* LiBe4BN4 (space group R-3m): ML-r2SCANh static dielectric constant 10
* SrLi$_2$HfO$_2$S$_2$ (space group C2, No. 5): ML-r²SCAN static dielectric constant 13
* Sr2ZrSe4 (space group I4/mmm): ML-r2SCAN and r2SCAN+rVV10 static dielectric constant 49
* PrCoO$_3$ (space group Pnma, No. 62): ML-r2SCAN+U static dielectric constant 21
* Ba$_2$Cd$_9$HgS$_8$O$_4$ (space group C2, No. 5): ML-r²SCAN static dielectric constant 14
* LiAl5Se8 (space group F-43m): ML-r²SCAN static dielectric constant 12
* Zn$_2$In$_2$Al$_3$SbN$_8$ (space group P1, No. 1): ML-r²SCAN static dielectric constant 10
* LiAcNb4TeO15 (space group R3m): ML-HSE06 static dielectric constant 38
* Hf$_3$Ni$_4$Sb$_4$ (space group P$\bar{4}$3m, No. 215): ML-r2SCANh static dielectric constant 21
* Ba$_4$SnS$_5$ (space group I4, No. 79): ML-r2SCAN and r2SCAN+rVV10 static dielectric constant 23
* Y$_2$Ta$_2$NiMoO$_{12}$ (space group C2, No. 5): ML-r2SCAN+U and HSE06 static dielectric constant 19
* KNb$_2$O$_2$Cl$_7$ (space group C2/c, No. 15): ML-r2SCAN+U+rVV10 and HSE06 static dielectric constant 7
* ZnSnN$_2$ (space group R$\bar{3}$m, No. 166): ML-r²SCAN static dielectric constant 44
* BaTiSi$_2$O$_7$ (space group C2, No. 5): ML-r²SCAN static dielectric constant 15
* Mg$_2$InMoO$_6$ (space group P6$_3$mc, No. 186): ML-r2SCAN+U and HSE06 static dielectric constant 18
* Li$_4$Cd$_2$Sn$_2$SeS$_7$ (space group P1, No. 1): ML-r2SCAN and r2SCAN+rVV10 static dielectric constant 8